ML-DFT-r2SCAN gives ScMg5 (space group #71) a ρλ of 14.4 ×10⁻¹⁶ Ω m².
ML-r2SCAN+rVV10 gives Ca2Pd4SnBi3 (space group P-4m2) a ρλ of 16.3 ×10⁻¹⁶ Ω m².
ML-DFT-r2SCAN gives Ba2Sr5Zn (space group #2) a ρλ of 64.4 ×10⁻¹⁶ Ω m².
ML-DFT-r2SCAN predicts that PtNi2Cu (space group #139) has a ρλ of 8.8 ×10⁻¹⁶ Ω m².
ML-DFT-r2SCAN gives Te2Ga13 (space group #2) a ρλ of 22.6 ×10⁻¹⁶ Ω m².
ML-DFT-r2SCAN predicts that La2Al4CdGa3 (space group #115) has a ρλ of 20.3 ×10⁻¹⁶ Ω m².
ML-DFT-r2SCAN gives La2CuAgGa (space group #11) a ρλ of 25.0 ×10⁻¹⁶ Ω m².
ML-r2SCAN+rVV10 gives UTaBa (space group P4/nmm) a ρλ of 27.3 ×10⁻¹⁶ Ω m².
ML-DFT-r2SCAN predicts that Mg4GaBiN (space group #63) has a ρλ of 26.3 ×10⁻¹⁶ Ω m².
ML-DFT-r2SCAN predicts that La2Au2Ga (space group #12) has a ρλ of 22.4 ×10⁻¹⁶ Ω m².
ML-DFT-r2SCAN predicts that Ti3ZnN (space group #167) has a ρλ of 19.5 ×10⁻¹⁶ Ω m².
ML-DFT-r2SCAN gives La5Rh2Au5 (space group #12) a ρλ of 25.3 ×10⁻¹⁶ Ω m².
ML-DFT-r2SCAN predicts that Rh5AuSe (space group P4/mmm) has a ρλ of 8.6 ×10⁻¹⁶ Ω m².
ML-DFT-r2SCAN gives Ca15Mg7Ga14 (space group #65) a ρλ of 32.2 ×10⁻¹⁶ Ω m².
ML-DFT-r2SCAN predicts that Mg14MnZn (space group P-6m2) has a ρλ of 15.7 ×10⁻¹⁶ Ω m².
ML-DFT-r2SCAN predicts that Sc3Ni8Sn (space group #123) has a ρλ of 19.2 ×10⁻¹⁶ Ω m².
ML-r2SCAN+rVV10 predicts that La5Ga2Te2 (space group #64) has a ρλ of 49.9 ×10⁻¹⁶ Ω m².
ML-DFT-r2SCAN gives Ti2ScN (space group #194) a ρλ of 19.0 ×10⁻¹⁶ Ω m².
ML-DFT-r2SCAN predicts that Zr5TaPt6 (space group Cmmm) has a ρλ of 9.9 ×10⁻¹⁶ Ω m².
ML-DFT-r2SCAN predicts that Ti5AgIn3 (space group P63/mcm) has a ρλ of 32.3 ×10⁻¹⁶ Ω m².
ML-DFT-r2SCAN predicts that Bi12As9Pd12SeS2 (space group #119) has a ρλ of 25.6 ×10⁻¹⁶ Ω m².
ML-DFT-r2SCAN gives Sc2NAl8 (space group #123) a ρλ of 14.9 ×10⁻¹⁶ Ω m².
ML-DFT-r2SCAN predicts that Ag7Ti (space group #200) has a ρλ of 23.2 ×10⁻¹⁶ Ω m².
ML-DFT-r2SCAN gives Ir2FeHf (space group #63) a ρλ of 15.9 ×10⁻¹⁶ Ω m².